These calculated values have been blurred a little, so none is exact

Compound, Space group, System, Functional, Remark, Result
baddeleyite (ZrO2), -, C on the O sublattice directly beside a single Ti atom replacing Zr, approximate HSE06, the host may rearrange around C_O–Ti_Zr(+6); C_O–Ti_Zr(+6) may not be converged, energy of the +6/+4 transition above the valence band top 2.19 eV
α-quartz SiO2, -, aluminum substituting for silicon paired with a gallium atom occupying a silicon site, approximate HSE06, -, binding energy of the -2 complex -1.39 eV
wurtzite AlN, -, complex of C on the N sublattice and the N monovacancy at nearest-neighbour separation, approximate HSE06, -, defect-pair binding energy for C_N(0) + v_N(+3) → C_N–v_N(+3) 0.32 eV
beta-Ga2O3, C2/m, Ca on Ga's site next to Sn on Ga's site, approximate HSE06, -, fixed-charge binding energy for Ca_Ga(0) + Sn_Ga(+1) → Ca_Ga–Sn_Ga(+1) 0.43 eV
diamond cubic Si, Fd-3m, H interstitial directly beside one C atom in place of a host Si atom, approximate HSE06, -, ε(+1/0) above the valence band maximum -0.13 eV
rutile GeO2, P42/mnm, substitutional N on the O sublattice next to a vacancy on the O site, approximate HSE06, -, binding energy (positive if they attract) (N_O(0) + v_O(+2) → N_O–v_O(+2)) 0.63 eV
4H-SiC, -, scandium at a silicon site paired with an oxygen atom at an interstitial site, approximate HSE06, -, binding energy (positive if they attract) (Sc_Si(-1) + O_i(-2) → Sc_Si–O_i(-3)) 0.07 eV
hexagonal GaN, -, first-neighbour pair formed by substitutional Al on the Ga site and a single Li atom replacing Ga, approximate HSE06, -, binding energy (positive if they attract) (Fermi level at the valence band's top) 0.29 eV
La2O3, -, "Si interstitial in the 0 charge state, hexagonal", approximate r2SCAN, -, migration enthalpy (within the (0 0 1) plane) 0.85 eV
monoclinic HfO2, -, In replacing a Hf atom next to an Y_Hf substitution, approximate HSE06, -, binding energy for In_Hf(-1) + Y_Hf(-1) → In_Hf–Y_Hf(-2) -0.61 eV
Al2O3, C2/m, "0 state of interstitial Pd, θ-phase", approximate r2SCAN, -, migration enthalpy (along [0 1 0]) 0.56 eV
diamond, -, Si on C's site next to Sn on C's site, approximate HSE06, -, binding energy evaluated at the valence band's top -0.94 eV